Estimated by a model fitted to DFT

monoclinic HfO2 in P21/c, Al on Hf's site next to Li on Hf's site / ML-predicted hybrid DFT (HSE06) / complex binding energy (> 0 is attractive) for (Al_Hf–Li_Hf)′ formed from Al_Hf′ + Li_Hf^{×} 1.06 eV
diamond cubic Si in Fd-3m, interstitial Be next to interstitial H / ML-hybrid DFT (HSE06) / complex binding energy (> 0 is attractive) for neutral pair from neutral constituents 1.55 eV
bixbyite diindium trioxide, complex formed by a Co interstitial and a C-on-O substitution (Co_i–C_O) / ML-hybrid DFT (HSE06) / complex binding energy (> 0 is attractive) for (C_O–Co_i)^{×} formed from C_O^{••} + Co_i^{•} + 3 e⁻ 1.03 eV
anatase TiO2 in I41/amd, Ba on Ti's site next to N on O's site / ML-predicted hybrid DFT (HSE06) / complex binding energy (> 0 is attractive) for (Ba_Ti–N_O)^{•••} formed from Ba_Ti′′ + N_O^{•••••} 1.57 eV
HfZrO4 in Pc, Mg on Zr's site next to interstitial Zr, an ordered alloy / ML-hybrid DFT (HSE06) / complex binding energy (> 0 is attractive) for neutral pair from neutral constituents 8.02 eV
CuAu-I ordered In0.5Ga0.5As in P-4m2, No. 115, complex formed by an In-site vacancy and a Sr-on-In substitution (V_In–Sr_In), ordered alloy / ML-estimated hybrid DFT (HSE06) / complex binding energy (> 0 is attractive) for (Sr_In–V_In)^{×} formed from Sr_In′ + V_In^{×} + h⁺ 0.89 eV
β-gallium sesquioxide in C2/m, No. 12, complex formed by a Li interstitial and a F-on-O substitution (Li_i–F_O) / ML-estimated hybrid DFT (HSE06) / complex binding energy (> 0 is attractive) for (F_O–Li_i)^{••} formed from F_O^{•} + Li_i^{•} -0.39 eV
4H-carborundum, complex formed by a F-on-C substitution and a B-on-Si substitution (F_C–B_Si) / ML-predicted hybrid DFT (HSE06) / complex binding energy (> 0 is attractive) for neutral pair from neutral constituents 4.21 eV
monoclinic zirconium(IV) oxide in P21/c, No. 14, complex formed by a Sn-on-Zr substitution and a Lu-on-Zr substitution (Sn_Zr–Lu_Zr) / estimated hybrid DFT (HSE06) / complex binding energy (> 0 is attractive) for (Lu_Zr–Sn_Zr)′ formed from Lu_Zr′ + Sn_Zr^{×} 0.09 eV
germanium-I, complex formed by a substitutional Al atom and a substitutional Ag atom (Al_Ge–Ag_Ge) / ML-hybrid DFT (HSE06) / complex binding energy (> 0 is attractive) for (Ag_Ge–Al_Ge)′ formed from Ag_Ge^{×} + Al_Ge′ 0.46 eV
wurtzite gallium mononitride in P63mc, No. 186, complex formed by a Ni interstitial and a S-on-N substitution (Ni_i–S_N) / ML-hybrid DFT (HSE06) / complex binding energy (> 0 is attractive) for neutral pair from neutral constituents 0.05 eV
rhombohedral perovskite lanthanum aluminium oxide, complex formed by a La-site vacancy and a Ge-on-La substitution (V_La–Ge_La) / surrogate hybrid DFT (HSE06) / complex binding energy (> 0 is attractive) for neutral pair from neutral constituents 4.1 eV
α-quartz SiO2 in P3221, Ca on Si's site next to a vacancy of Si / ML-predicted hybrid DFT (HSE06) / complex binding energy (> 0 is attractive) for (Ca_Si–V_Si)′′′ formed from Ca_Si′′ + V_Si′ 1.75 eV
cubic diamond (carbon), complex formed by a substitutional O atom and a substitutional Ga atom (O_C–Ga_C) / ML-predicted hybrid DFT (HSE06) / complex binding energy (> 0 is attractive) for neutral pair from neutral constituents 5.39 eV
cuprite (red copper oxide), complex formed by a Mo-on-Cu substitution and a Cl-on-O substitution (Mo_Cu–Cl_O) / ML-estimated hybrid DFT (HSE06) / complex binding energy (> 0 is attractive) for EF at midgap 0.37 eV
w-aluminium nitride, complex formed by a Co interstitial and a Li-on-Al substitution (Co_i–Li_Al) / estimated hybrid DFT (HSE06) / complex binding energy (> 0 is attractive) for EF at the VBM 1.82 eV
2H-tungsten(IV) selenide in P63/mmc, No. 194, complex formed by a Sc-on-W substitution and a N-on-Se substitution (Sc_W–N_Se) / estimated hybrid DFT (HSE06) / complex binding energy (> 0 is attractive) for neutral pair from neutral constituents 0.67 eV
α-quartz germanium(IV) oxide, complex formed by a N interstitial and a Mo-on-Ge substitution (N_i–Mo_Ge) / surrogate hybrid DFT (HSE06) / complex binding energy (> 0 is attractive) for Fermi level at the host's own trapped hole's level -2.6 eV
α-aluminum(III) oxide, complex formed by a H interstitial and a Br-on-O substitution (H_i–Br_O) / ML-estimated hybrid DFT (HSE06) / complex binding energy (> 0 is attractive) for EF at midgap 0.1 eV
zinc-blende Si0.5Ge0.5, complex formed by a vanadium-on-Ge substitution and an In-on-Ge substitution, ordered alloy / ML-predicted hybrid DFT (HSE06) / complex binding energy (> 0 is attractive) for EF at the VBM 0.38 eV
c-boron monoarsenide, complex formed by a Ca-on-B substitution and an As antisite on the B site (Ca_B–As_B) / ML-hybrid DFT (HSE06) / complex binding energy (> 0 is attractive) for (As_B–Ca_B)^{•} formed from As_B^{••} + Ca_B′ 0.95 eV
disilicon dinitride oxide in Cmc21, No. 36, complex formed by a Se-on-N substitution and a S-on-O substitution (Se_N–S_O) / estimated hybrid DFT (HSE06) / complex binding energy (> 0 is attractive) for (S_O–Se_N)^{•} formed from S_O^{×} + Se_N^{•} 0.17 eV
indium gallium zinc oxide in P2/m, No. 10, complex formed by a Sn-on-In substitution and a Re-on-Ga substitution (Sn_In–Re_Ga), ordered alloy / surrogate hybrid DFT (HSE06) / complex binding energy (> 0 is attractive) for EF at midgap -0.87 eV
c-boron nitride, complex formed by a La-on-B substitution and an Al-on-B substitution (La_B–Al_B) / surrogate hybrid DFT (HSE06) / complex binding energy (> 0 is attractive) for EF at midgap -0.12 eV
zircon-type ZrSiO4, complex formed by a Ge-on-Zr substitution and a Ga-on-Si substitution (Ge_Zr–Ga_Si) / ML-estimated hybrid DFT (HSE06) / complex binding energy (> 0 is attractive) for (Ga_Si–Ge_Zr)^{×} formed from Ga_Si^{×} + Ge_Zr^{×} 0.53 eV
sphalerite zinc telluride, B-for-Zn substitution neighboring a Si-for-Zn substitution / ML-hybrid DFT (HSE06) / complex binding energy (> 0 is attractive) for (B_Zn–Si_Zn)^{•} formed from B_Zn^{•} + Si_Zn^{×} 0.46 eV
zincite (zinc monoxide), complex formed by a Zn-site vacancy and an I-on-O substitution (V_Zn–I_O) / estimated hybrid DFT (HSE06) / complex binding energy (> 0 is attractive) for EF at the CBM 2.69 eV
zinc-blende indium monophosphide in F-43m, No. 216, complex formed by a Se-on-P substitution and a Ga-on-P substitution (Se_P–Ga_P) / ML-predicted hybrid DFT (HSE06) / complex binding energy (> 0 is attractive) for (Ga_P–Se_P)^{×} formed from Ga_P′ + Se_P^{•} 0.34 eV
wurtzite beryllium monoxide in P63mc, No. 186, complex formed by a F-on-O substitution and a Cd-on-Be substitution (F_O–Cd_Be) / ML-estimated hybrid DFT (HSE06) / complex binding energy (> 0 is attractive) for (Cd_Be–F_O)′ formed from Cd_Be^{×} + F_O′ 2.7 eV
zinc-blende aluminium arsenide in F-43m, No. 216, complex formed by a N-on-As substitution and a La-on-Al substitution (N_As–La_Al) / surrogate hybrid DFT (HSE06) / complex binding energy (> 0 is attractive) for EF at the VBM 0.75 eV
beta-Si3N4 in P63/m, Be on Si's site next to Zn on Si's site / ML-predicted hybrid DFT (HSE06) / complex binding energy (> 0 is attractive) for (Be_Si–Zn_Si)′′′′ formed from Be_Si′′ + Zn_Si′′ -2.07 eV
cubic scandium sesquioxide in Ia-3, No. 206, complex formed by a P-on-Sc substitution and a B-on-Sc substitution (P_Sc–B_Sc) / ML-predicted hybrid DFT (HSE06) / complex binding energy (> 0 is attractive) for neutral pair from neutral constituents 1.17 eV